According to ML-r²SCAN, FrSi(P₂O₇)F (P2₁) has a predicted derivative of the smallest direct gap with respect to ln V of -4.52 eV.
According to ML-r²SCAN+rVV10, MgIn2Te2Se2 (C2) has a predicted derivative of the smallest direct gap with respect to ln V of -1.14 eV.
According to ML-r²SCAN+rVV10, the tantalum rhodium sulfide TaRhS₄ (Pmn2₁) has a predicted derivative of the smallest direct gap with respect to ln V of 1.11 eV.
According to ML-r²SCAN+rVV10, the bismuth indium sulfide Bi₃InS₆ (Cmc2₁) has a predicted derivative of the smallest direct gap with respect to ln V of 0.24 eV.
At the ML-r²SCAN+U level, the magnesium cobalt manganese oxide MgCoMn₃O₈ (Cm) shows a predicted derivative of the smallest direct gap with respect to ln V of 0.41 eV.
According to ML-r²SCAN+U, Na9Ga2AuF18 (P-4) has a predicted derivative of the smallest direct gap with respect to ln V of -0.41 eV.
At the ML-r²SCAN+rVV10 level, SrMnSbF (P4/nmm) shows a predicted derivative of the smallest direct gap with respect to ln V of 0.83 eV.
According to ML-r²SCAN, Ba2CuGe2O7 (P-421m) has a predicted derivative of the smallest direct gap with respect to ln V of 0.15 eV.
According to ML-r²SCAN, Li₂Ag₄As₄S₉ (C2/m) has a predicted derivative of the smallest direct gap with respect to ln V of 2.26 eV.
At the ML-r²SCAN level, the lithium vanadium fluoride LiVF₆ (P4₂/mcm) shows a predicted derivative of the smallest direct gap with respect to ln V of -0.10 eV.
According to ML-r²SCAN+rVV10, the iron molybdenum fluoride FeMoF₆ (C2/m) has a predicted derivative of the smallest direct gap with respect to ln V of 0.02 eV.
At the ML-r²SCAN level, Ba₄Ni₂P₂O₁₁ (P4̄2m) shows a predicted derivative of the smallest direct gap with respect to ln V of -1.22 eV.
At the ML-r²SCAN+U level, the hafnium zirconium nickel bromide HfZrNi₂Br₁₂ (R3̄) shows a predicted derivative of the smallest direct gap with respect to ln V of 0.58 eV.
According to ML-r²SCAN, CuWS2 (R-3m) has a predicted derivative of the smallest direct gap with respect to ln V of 0.39 eV.
At the ML-r²SCAN+rVV10 level, Sr₄GeSb₄ (P4̄3n) shows a predicted derivative of the smallest direct gap with respect to ln V of 1.53 eV.
At the ML-r²SCAN+U level, MgV2Sn2F14 (P-4) shows a predicted derivative of the smallest direct gap with respect to ln V of -0.08 eV.
At the ML-r²SCAN+rVV10 level, CoC₄N₂H₄F₂ (Cmmm) shows a predicted derivative of the smallest direct gap with respect to ln V of 1.29 eV.
At the ML-r²SCAN level, the magnesium tin oxide MgSn₃O₄ (P6̄2c) shows a predicted derivative of the smallest direct gap with respect to ln V of 3.61 eV.
According to ML-r²SCAN+rVV10, the gold indium sulfide AuInS₂ (Ibam) has a predicted derivative of the smallest direct gap with respect to ln V of 3.57 eV.
At the ML-r²SCAN level, BaCaPF (P4/nmm) shows a predicted derivative of the smallest direct gap with respect to ln V of 0.69 eV.
According to ML-r²SCAN+rVV10, C₁₂H₈Ni₂N₄S₃ (P2/c) has a predicted derivative of the smallest direct gap with respect to ln V of 0.48 eV.
According to ML-r²SCAN+rVV10, SrAg₂GeTe₃S (P1) has a predicted derivative of the smallest direct gap with respect to ln V of 2.35 eV.
According to ML-r²SCAN+U, AcCoSbO₆ (C2) has a predicted derivative of the smallest direct gap with respect to ln V of 1.01 eV.
At the ML-r²SCAN level, InAlTeO₆ (P3̄1c) shows a predicted derivative of the smallest direct gap with respect to ln V of -9.71 eV.
According to ML-r²SCAN, LaSbSiO6 (P312) has a predicted derivative of the smallest direct gap with respect to ln V of -6.82 eV.
At the ML-r²SCAN level, In₂O₂(CN₂) (Iba2) shows a predicted derivative of the smallest direct gap with respect to ln V of -3.91 eV.
At the ML-r²SCAN level, GdBi₂Se₄Br (P4/mmm) shows a predicted derivative of the smallest direct gap with respect to ln V of 1.70 eV.
According to ML-r²SCAN+U, VSbO₅ (C2/c) has a predicted derivative of the smallest direct gap with respect to ln V of -2.22 eV.
According to ML-r²SCAN+rVV10, Ag₂CdGeSe₂S₂ (Fmm2) has a predicted derivative of the smallest direct gap with respect to ln V of -2.05 eV.
According to ML-r²SCAN, CuSnIrS4 (Imma) has a predicted derivative of the smallest direct gap with respect to ln V of -1.22 eV.
According to ML-r²SCAN, half-Heusler DyNiBi (remark: 4f levels left out) has a predicted derivative of the smallest direct gap with respect to ln V of -2.38 eV.